Estimates, from a fitted model

For each compound: ML-estimated band gap energy [eV]; ML-estimated thermal conductivity [W/(cm K)]
Rb1.56Ni0.44Ti7.56O16 | 2.67 0.0202
Mg3PICl4 | 3.73 0.0124
Sn0.96Ge0.04Se | 0.85 0.0124
KP(NaO2)2 | 6.09 0.0158
Hf0.99Ti0.01NBr | 2.72 0.053
In2SbSe4 | 1.36 0.0076
SmBeZn4AsS5 | 2.07 0.0156
Co2AsBr0.8Cl0.2O4 | 3.17 0.0283
Ag0.1Na0.9InS2 | 2.66 0.0124
Nb3SiP4RuO17 | 2.12 0.0250
Li3NdSb1.5P0.5 | 0.62 0.0187
Nd(CuS)3 | 1.72 0.0098
AgBTe2 | 2.11 0.0202
CuGa0.37In0.63Se2 | 1.20 0.0340
Nd4Te3O4 | 1.61 0.0306
YbAgAuSe5 | 0.63 0.0069
Ba2P2Se5 [P21] | 1.97 0.0084
K2Mg6Se7 [P42nm] | 3.44 0.0204
RbEuGeSe0.6S3.4 | 1.71 0.0110
Cd2Hg2ZnS5 | 1.65 0.0113
Bi2Pd(SO3)4 | 2.28 0.0187
Mg0.96Co0.04O | 5.34 0.180
Ba7Zr0.03Sn4.97S15 | 2.27 0.0088
CrAu(PS3)2 | 1.38 0.0225
Mn4.5C0.5VO8 | 2.48 0.0236
BiRuS0.97Se0.03 | 0.50 0.0467
MgHg3S4 | 1.51 0.0097
Rb3AsSe3 [R3c] | 2.29 0.0057
SbNO | 2.59 0.059
Rb2.25Cs0.75LaBr6 | 5.22 0.0051
Bi0.3Lu4.7GaS9 | 2.45 0.0146
MnBi0.04Sb0.96Se2Br | 1.52 0.0092